Estimated by a model fitted to DFT

P4/nmm InBi(001) on F-43m NiMnSb(111) by surrogate r²SCAN+rVV10 → work of separation 1.58 J/m²
P4/mbm RbAlF4(001) on Fd-3m C(100) by surrogate r²SCAN+rVV10 → work of separation 0.21 J/m²
L12 VRh3(111) on B2 NdCd(110) by surrogate r²SCAN+rVV10 → work of separation 3.4 J/m²
hexagonal La(0001) on TiSi2(001) [Fddd] by surrogate r²SCAN+rVV10 → work of separation 2.68 J/m²
fcc Cu(110) on tetragonal InBi(102) by surrogate r²SCAN+rVV10 → work of separation 1.69 J/m²
Pt(001) on a TiAl-terminated antiperovskite-structured Ti3AlC(111) substrate by surrogate r²SCAN+rVV10 (remark: this method has passed no lab check, and failed one on pairs that react) → work of separation 6.03 J/m²
I-42m V3S(110) on I4/mcm Mo2B(101) by surrogate r²SCAN+rVV10 → work of separation 4.47 J/m²
cubic TiN(100) on orthorhombic Nb2C(201) by surrogate r²SCAN+rVV10 → work of separation 3.37 J/m²
I4/mmm ZrH2(101) on Pm-3m LaPd3(111) by surrogate r²SCAN+rVV10 → work of separation 2.15 J/m²
B2 HoHg(110) on TiO2(110) [P4_2/mnm] by surrogate r²SCAN+rVV10 (remark: this method failed a lab check: work of separation) → work of separation 2.26 J/m²
face-centered cubic Pb(100) on monoclinic LaNbO4(110) by surrogate r²SCAN+rVV10 (remark: this method failed a lab check: work of separation) → work of separation 0.49 J/m²
R-3 In6WO12(0001) on P63/mmc WS2(0001) by surrogate r²SCAN+rVV10 → work of separation 0.35 J/m²
orthorhombic perovskite SrNbO3(100) on monoclinic La2Si2O7(011) by surrogate r²SCAN+rVV10 (remark: this method failed a lab check: work of separation) → work of separation 1.21 J/m²
cubic YPt3(110) on CsCl-type YAg(110) by surrogate r²SCAN+rVV10 → work of separation 4.21 J/m²
Cu3Au-type NbIr3(111) on B2 LiTl(110) by surrogate r²SCAN+rVV10 → work of separation 2.87 J/m²
monoclinic TaTe2(20-1) on tetragonal WO3(001) by surrogate r²SCAN+rVV10 (remark: this method failed a lab check: work of separation) → work of separation 0.24 J/m²
CsCl-type TiTc(111) on cubic GaP(111)B by surrogate r²SCAN+rVV10 (remark: this method failed a lab check: work of separation) → work of separation 4.26 J/m²
cubic ScPd3(111) on rhombohedral SrCN2(01-12) by surrogate r²SCAN+rVV10 (remark: this method failed a lab check: work of separation) → work of separation 1.01 J/m²
orthorhombic Ag3Sn(001) on orthorhombic Mo2C(101) by surrogate r²SCAN+rVV10 → work of separation 2.62 J/m²
hexagonal MnBi(10-10) on face-centered cubic Pt(110) by surrogate r²SCAN+rVV10 → work of separation 3.45 J/m²
monoclinic BaBiO3(10-1) on tetragonal CdZnTe2(112) [zincblende (110)] by surrogate r²SCAN+rVV10 → work of separation 0.86 J/m²
P63/mmc Hf(0001) on P-3m1 ZrTe2(0001) by surrogate r²SCAN+rVV10 → work of separation 1.72 J/m²
CsCl-type ErMg(111) on TiSi2(001) [Fddd] by surrogate r²SCAN+rVV10 → work of separation 2.68 J/m²
Ce(111) on a rutile-structured IrO2(101) substrate by surrogate r²SCAN+rVV10 (remark: this method has passed no lab check, and failed one on pairs that react) → work of separation 5.58 J/m²
Pb(001) on a Si-terminated 312 MAX-structured Ti3SiC2(0001) substrate by surrogate r²SCAN+rVV10 (remark: this method has passed no lab check, and failed one on pairs that react) → work of separation 1.1 J/m²
hexagonal Ti(0001) on trigonal La2O3(01-11) by surrogate r²SCAN+rVV10 (remark: this method failed a lab check: work of separation) → work of separation 1.84 J/m²
hexagonal Ru7B3(10-10) on rhombohedral NaScO2(10-14) by surrogate r²SCAN+rVV10 (remark: this method failed a lab check: work of separation) → work of separation 1.15 J/m²
orthorhombic P(010) on cubic SiC2N4(110) by surrogate r²SCAN+rVV10 → work of separation 0.15 J/m²
Pt3Sn(111) on Ti-ended Ti2AlC(0001) (211 MAX structure) by surrogate r²SCAN+rVV10 (remark: this method has passed no lab check, and failed one on pairs that react) → work of separation 5.03 J/m²
rhombohedral B13C2(01-12) on sulvanite-type Cu3VSe4(110) by surrogate r²SCAN+rVV10 (remark: this method failed a lab check: work of separation) → work of separation 1.36 J/m²
tetragonal Co2B(110) on rhombohedral RbErS2(10-14) by surrogate r²SCAN+rVV10 (remark: this method failed a lab check: work of separation) → work of separation 1.48 J/m²
cubic ScS(100) on orthorhombic LaRh(010) by surrogate r²SCAN+rVV10 → work of separation 0.83 J/m²